Estimated by a model fitted to DFT

formula & symmetry & system & theory & remark & result \\
\hline
monoclinic HfO$_2$ & No. 14 & defect pair of As at the O position and F at the O position (AsO–FO) & ML-HSE06 & - & E$_b$ for As$_{\mathrm{O}}$ (q = -1) + F$_{\mathrm{O}}$ (q = +1) → (As$_{\mathrm{O}}$-F$_{\mathrm{O}}$) (q = 0) (> 0 is attractive) 0.57 eV \\
4H-SiC & No. 186 & defect pair of Sr at the Si position and interstitial K (Sr$_{\mathrm{Si}}$–K$_{\mathrm{i}}$) & surrogate HSE06 & - & E$_b$ for Sr$_{\mathrm{Si}}$ (q = +1) + K$_{\mathrm{i}}$ (q = +1) → (Sr$_{\mathrm{Si}}$-K$_{\mathrm{i}}$) (q = +2) (> 0 is attractive) 0.15 eV \\
ceria (CeO2) & Fm-3m & Sc on Ce's site next to Te on O's site & ML-estimated HSE06 & - & E$_b$ for Sc$_{\mathrm{Ce}}$ (q = -1) + Te$_{\mathrm{O}}$ (q = +4) → (Sc$_{\mathrm{Ce}}$-Te$_{\mathrm{O}}$) (q = +3) (> 0 is attractive) 2.16 eV \\
wurtzite AlN & No. 186 & defect pair of La at the Al position and Sr at the Al position (LaAl–SrAl) & ML-estimated HSE06 & - & E$_b$ for La$_{\mathrm{Al}}$ (q = +1) + Sr$_{\mathrm{Al}}$ (q = +1) → (La$_{\mathrm{Al}}$-Sr$_{\mathrm{Al}}$) (q = +2) (> 0 is attractive) 0.1 eV \\
wurtzite ZnO & P63mc & Cu on Zn's site next to Cu on Zn's site & ML-estimated HSE06 & shallow levels aren't counted & E(0/+) - E$_{VBM}$ 0.23 eV \\
zircon-type ZrSiO$_4$ & - & interstitial Ge (Ge$_{\mathrm{i}}$) diffusion, +2 charge state & ML-estimated HSE06 & - & migration barrier 0.63 eV \\
zinc-blende GaSb & No. 216 & defect pair of a Ga-on-Sb antisite defect and Hf at the Ga position (GaSb–HfGa) & ML-HSE06 & - & E$_b$ for Ga$_{\mathrm{Sb}}$ (q = -2) + Hf$_{\mathrm{Ga}}$ (q = +1) → (Ga$_{\mathrm{Sb}}$-Hf$_{\mathrm{Ga}}$) (q = -1) (> 0 is attractive) 0.77 eV \\
β-Ga2O3 & C2/m & interstitial Li next to interstitial Ni & estimated HSE06 & - & E$_b$ for Li$_{\mathrm{i}}$ (q = +1) + Ni$_{\mathrm{i}}$ (q = +1) → (Li$_{\mathrm{i}}$-Ni$_{\mathrm{i}}$) (q = +2) (> 0 is attractive) -0.31 eV \\
BN & No. 216 & defect pair of Be at the B position and Ti at the B position (BeB–TiB) & ML-predicted HSE06 & - & E$_b$ for Fermi energy at the conduction band edge (> 0 is attractive) -0.46 eV \\
wurtzite GaN & P63mc & C on Ga's site next to interstitial Ga & ML-HSE06 & shallow levels aren't counted & E$_{CBM}$ - E(+/2+) 0.72 eV \\
2H-MoS2 & P63/mmc & Cu on Mo's site next to F on S's site & ML-estimated HSE06 & shallow levels aren't counted & E$_{CBM}$ - E(2−/−) 0.61 eV \\
α-quartz SiO$_2$ & No. 154 & defect pair of Ca at the Si position and Mg at the Si position (CaSi–MgSi) & ML-predicted HSE06 & - & E$_b$ for Fermi energy at mid-gap (> 0 is attractive) -0.21 eV \\
β-Si$_3$N$_4$ & No. 176 & defect pair of Nb at the Si position and Ti at the Si position (NbSi–TiSi) & ML-estimated HSE06 & shallow levels aren't counted & E(2−/−) - E$_{VBM}$ 4.78 eV \\
corundum (Al$_2$O$_3$) & - & defect pair of Si at the O position and Sn at the Al position (SiO–SnAl) & ML-estimated HSE06 & shallow levels aren't counted & E(−/0) - E$_{VBM}$ 4.39 eV \\
diamond-cubic C & - & vacancy-assisted diffusion of substitutional Co on C sites, +1 charge state & surrogate r2SCAN & - & migration barrier 7.77 eV \\
fluorite-type CaF$_2$ & - & interstitial Co (Co$_{\mathrm{i}}$) diffusion, +3 charge state & surrogate r2SCAN & - & migration barrier 2.54 eV \\
cubic BAs & No. 216 & defect pair of Ta at the B position and interstitial Na (Ta$_{\mathrm{B}}$–Na$_{\mathrm{i}}$) & estimated HSE06 & shallow levels aren't counted & E(2+/3+) - E$_{VBM}$ 0.15 eV \\
tetragonal GeO$_2$ & - & defect pair of Li at the Ge position and Zr at the Ge position (LiGe–ZrGe) & ML-estimated HSE06 & shallow levels aren't counted & E(0/+) - E$_{VBM}$ 0.53 eV \\
c-Si & - & defect pair of a substitutional P dopant and interstitial Cr (P$_{\mathrm{Si}}$–Cr$_{\mathrm{i}}$) & ML-HSE06 & - & E$_b$ for P$_{\mathrm{Si}}$ (q = +1) + Cr$_{\mathrm{i}}$ (q = 0) → (P$_{\mathrm{Si}}$-Cr$_{\mathrm{i}}$) (q = +1) (> 0 is attractive) 0.13 eV \\
bixbyite In$_2$O$_3$ & - & interstitial Ta (Ta$_{\mathrm{i}}$) diffusion, +3 charge state & estimated r2SCAN & - & migration barrier 1.89 eV \\
m-ZrO$_2$ & - & defect pair of Ba at the Zr position and Nb at the Zr position (BaZr–NbZr) & ML-HSE06 & - & E$_b$ for neutral defects (> 0 is attractive) 2.58 eV \\
cubic Sc$_2$O$_3$ & - & defect pair of Si at the Sc position and interstitial Mn (Si$_{\mathrm{Sc}}$–Mn$_{\mathrm{i}}$) & ML-HSE06 & shallow levels aren't counted & E(0/+) - E$_{VBM}$ 4.46 eV \\
rock-salt ZrN & - & vacancy-assisted diffusion of substitutional Re on Zr sites & estimated r2SCAN & - & migration barrier 3.9 eV \\
HfZrO$_4$ & No. 7 & defect pair of B at the Zr position and Ta at the Hf position (BZr–TaHf), modeled as an ordered alloy & surrogate HSE06 & - & E$_b$ for neutral defects (> 0 is attractive) 4.02 eV \\